Estimates, from a fitted model

ML-estimated polycrystalline bulk modulus [GPa]
Al9Fe2La: 95
Tl2Ru3Cl11: 20.1
HIr: 262
Ni0.87Cu0.13Al2O4: 206
Ba2SrTa2O8: 104
CeO8W2: 64
BTaMo: 291
Al0.6Ga0.4Br3: 8.5
SnTe3Pb: 31.4
MgBrF: 39.6
LaIO3: 73
EuO4S: 76
AsCeGaP: 76
AsNO: 39.4
Se3O2: 17.6
Bi6Se (space group Pmna): 37.2